film of hexagonal C(0001) on cubic LuRh<sub>2</sub>(111) by ML-r2SCAN+rVV10 (remark: this method failed a lab check) -> separation work 1.34 J/m²
film of orthorhombic Cu<sub>3</sub>Sn(021) on cubic Si(111) by ML-r2SCAN+rVV10 (remark: this method failed a lab check) -> separation work 2.29 J/m²